Nb2PdSe6 homobilayer by ML-r2SCAN+rVV10 (remark: this method failed a lab check) -> separation work 0.355 J m-2
Y3TiGa12 in P4/mmm by ML-r²SCAN -> bulk modulus B 79 GPa
Ag2Cd3P10 (silver cadmium phosphide) in R3m by ML-HSE (remark: without LO-TO splitting) -> highest-frequency Γ mode without LO–TO splitting 498 cm-1
NaBr(110) covered by CaF2(110) by ML-r2SCAN+rVV10 with HSE06 band edges -> valence band offset (CaF2 relative to NaBr) -3.19 eV
PtSrGe (platinum strontium germanide) in Pnma, (100) face by ML-r²SCAN -> vacuum work function 2.21 eV
HgIn(01-12) contact to InP(110) by ML-r2SCAN+rVV10 with HSE06 band edges (remark: this method failed a lab check) -> electron Schottky barrier 0.46 eV
BiGaS3 (bismuth gallium sulfide) in Ama2 by ML-r2SCAN and r2SCAN+rVV10 -> low-frequency dielectric constant 16.1
amorphous Si0.75Ca0.19Zr0.06O1.81 by ML-r2SCAN with HSE06's shift (remark: a learned potential made the glass; this method failed a lab check) -> predicted band gap energy by the Tauc method 6.07 eV
CaVHSiO4 in C2/c by ML-r2SCAN+U and HSE06 -> low-frequency dielectric constant 11.0
Mg0.4375Cd0.5625Se0.8125Te0.1875/Al0.3125In0.6875As heterojunction (substrate: InP(001)) by ML-HSE06 + SOC (remark: this method failed a lab check) -> conduction band offset (In0.6875Al0.3125As relative to Mg0.4375Cd0.5625Se0.8125Te0.1875) -0.15 eV
amorphous Te0.71Ge0.2Se0.07Sb0.02 by ML-HSE (remark: a learned potential made the glass) -> predicted Eg (without band tails) 1.30 eV
Mg2Be3O5 (magnesium beryllium oxide) in I23 by ML-r²SCAN -> shear modulus G 94 GPa
amorphous Ti0.61Zn0.26Si0.13O1.74 by ML-r2SCAN+rVV10 (remark: a learned potential made the glass) -> formation energy relative to the pure elements -2.93 eV per atom
InSe (indium selenide) in R3m, selenium-site sulfur by ML-r2SCAN+rVV10 with HSE06 band edges (remark: further charges may be stable) -> (0/-1) defect level above the top of the valence band 1.60 eV
Ru2Ge3 in Pbcn, N on Ge's site, in the growth that favours it most by ML-r2SCAN with HSE06 band edges (remark: further charges may be stable) -> defect formation energy E^f for a mid-gap Fermi level 4.02 eV
amorphous silicon lanthanum yttrium oxynitride (La/(Si+La+Y) = 0.32, Y/(Si+La+Y) = 0.14, N/(N+O) = 0.06) by ML-r²SCAN (remark: a learned potential made the glass) -> predicted Eg (with band tails) 4.04 eV
BaSc2Ge3O10 in P21/m, antisite barium on the scandium sublattice by ML-DD-RSH-CAM (remark: further charges may be stable) -> (0/-1) defect level above the top of the valence band 2.51 eV
hexagonal HoGaO3 in P63cm, interstitial oxygen (O(i)) diffusion, ion charge: 2, path: the easiest by ML-r2SCAN on a learned potential's paths -> migration barrier 0.77 eV
C in P63/mmc, dilute Zr solute by ML-r2SCAN+rVV10 -> solution energy referenced to the solute's elemental chemical potential 5.09 eV
Al6Hg8Te10Se7 in R-3, interstitial Se by ML-r2SCAN with HSE06 band edges (remark: further charges may be stable) -> (+1/0) defect level above the top of the valence band 0.35 eV
R-3m Bi(0001) on Fm-3m CeO2(111) by ML-r2SCAN+rVV10 (remark: this method failed a lab check) -> interface separation energy 0.38 J m-2
MgPd5P2 in Immm by ML-r²SCAN -> predicted band gap Eg 0.00 eV
amorphous Sn0.77Hf0.15Zn0.08O1.92 by ML-r2SCAN+rVV10 (remark: a learned potential made the glass) -> formation energy relative to the pure elements -2.03 eV per atom
K6NiBr8 in Fm-3m by ML-r2SCAN+U+rVV10 -> conduction-band effective mass 9.8 mₑ